Surrogate-model predictions

Crystal	Method	Remark	Result
Pm-3m NdCd(110) on I-43d Th3Sb4(110)	ML-predicted r2SCAN+rVV10	this method failed a lab check: work of separation	work of separation (WoS) 1.6 J/m²
orthorhombic Li₂PdO₂(001)/tetragonal ZnSnAs₂(100)	ML-predicted r2SCAN+rVV10	-	work of separation (WoS) 0.64 J/m²
hexagonal Nb₅N₆(101̄0)/tetragonal Cu₂ZnSnS₄(100)	ML-predicted r2SCAN+rVV10	this method failed a lab check: work of separation	work of separation (WoS) 2.12 J/m²
hexagonal NiAs(101̄1)/orthorhombic BaZnOS(010)	ML-predicted r2SCAN+rVV10	this method failed a lab check: work of separation	work of separation (WoS) 0.86 J/m²
cubic Cu(110)/tetragonal CuGaS₂(110)	ML-predicted r2SCAN+rVV10	this method failed a lab check: work of separation	work of separation (WoS) 1.47 J/m²
Fd-3m HfW2(110) on F-43m ZrCoBi(110)	ML-predicted r2SCAN+rVV10	this method failed a lab check: work of separation	work of separation (WoS) 3.75 J/m²
cubic CoSi₂(110)/cubic DyNiSb(100)	ML-predicted r2SCAN+rVV10	this method failed a lab check: work of separation	work of separation (WoS) 2.53 J/m²
P3121 IrGe4(0001) on P63/mmc Be(0001)	ML-predicted r2SCAN+rVV10	-	work of separation (WoS) 2.54 J/m²
hexagonal TiB₂(101̄1)/cubic LuIr₂(110)	ML-predicted r2SCAN+rVV10	-	work of separation (WoS) 4.34 J/m²
interface between W(110) and V₂C(110) (ζ-Fe2N structure)	ML-predicted r2SCAN+rVV10	this method has passed no lab check, and failed one on pairs that react	interfacial cleavage energy 4.79 J/m²
rhombohedral Sb₂Te₂Se(0001)/cubic HfO₂(111)	ML-predicted r2SCAN+rVV10	-	work of separation (WoS) 0.28 J/m²
interface between Os(0001) and SrF₂(110) (fluorite structure)	ML-predicted r2SCAN+rVV10	this method failed a lab check: a work of adhesion's change between two substrates	interfacial cleavage energy 0.49 J/m²
hexagonal Cd(0001)/4H SiC(101̄0)	ML-predicted r2SCAN+rVV10	this method failed a lab check: work of separation	work of separation (WoS) 1.85 J/m²
orthorhombic SrSn(111)/tetragonal Ni₃P(110)	ML-predicted r2SCAN+rVV10	-	work of separation (WoS) 1.7 J/m²
interface between NiAl(110) and ScN(001) (rock salt structure)	ML-predicted r2SCAN+rVV10	this method failed its lab check	interfacial cleavage energy 1.23 J/m²
cubic Nb(110)/orthorhombic Sr₂Ta₂O₇(010)	ML-predicted r2SCAN+rVV10	this method failed a lab check: work of separation	work of separation (WoS) 1.49 J/m²
cubic Fe₃O₄(100)/cubic Nb(110)	ML-predicted r2SCAN+rVV10	-	work of separation (WoS) 2.98 J/m²
P2/c ScTaO4(010) on P42/mnm MgSb2O6(101)	ML-predicted r2SCAN+rVV10	-	work of separation (WoS) 1.31 J/m²
P6/mmm TaB2(0001) on Pmmn Cu3Ge(001)	ML-predicted r2SCAN+rVV10	-	work of separation (WoS) 3.98 J/m²
tetragonal ZrO₂(100)/monoclinic ScNbO₄(110)	ML-predicted r2SCAN+rVV10	-	work of separation (WoS) 3.17 J/m²
cubic HoHg(110)/monoclinic LuNbO₄(010)	ML-predicted r2SCAN+rVV10	this method failed a lab check: work of separation	work of separation (WoS) 1.36 J/m²
P-3m1 Ti2O(0001) on R3c LiNbO3(11-20)	ML-predicted r2SCAN+rVV10	this method failed a lab check: work of separation	work of separation (WoS) 3.86 J/m²
Pm-3n W(100) on Cmcm Ca3VN3(100)	ML-predicted r2SCAN+rVV10	this method failed a lab check: work of separation	work of separation (WoS) 2.26 J/m²
cubic C(100)/cubic RbCl(100)	ML-predicted r2SCAN+rVV10	-	work of separation (WoS) 0.31 J/m²
orthorhombic Pd₂B(110)/hexagonal Ti₂GaC(101̄0)	ML-predicted r2SCAN+rVV10	-	work of separation (WoS) 2.52 J/m²
interface between Ba(110) and ZnF₂(110) (rutile structure)	ML-predicted r2SCAN+rVV10	this method failed a lab check: a work of adhesion's change between two substrates	interfacial cleavage energy 2.3 J/m²
P63mc ZnO(10-10) on Pnnm OsAs2(010)	ML-predicted r2SCAN+rVV10	-	work of separation (WoS) 1.27 J/m²
TiSi₂(021) [Cmcm]/InSe(0001) [P6₃/mmc]	ML-predicted r2SCAN+rVV10	this method failed a lab check: work of separation	work of separation (WoS) 0.27 J/m²
P63/mmc MnSb(10-11) on Fm-3m KH(100)	ML-predicted r2SCAN+rVV10	this method failed a lab check: work of separation	work of separation (WoS) 0.67 J/m²
tetragonal Sn(100)/orthorhombic K₂SO₄(100)	ML-predicted r2SCAN+rVV10	this method failed a lab check: work of separation	work of separation (WoS) 0.2 J/m²
cubic ThTe(110)/trigonal Ho₂O₂Se(011̄1)	ML-predicted r2SCAN+rVV10	this method failed a lab check: work of separation	work of separation (WoS) 1.55 J/m²
P6/mmm YB2(10-11) on I41md NbAs(101)	ML-predicted r2SCAN+rVV10	-	work of separation (WoS) 2.23 J/m²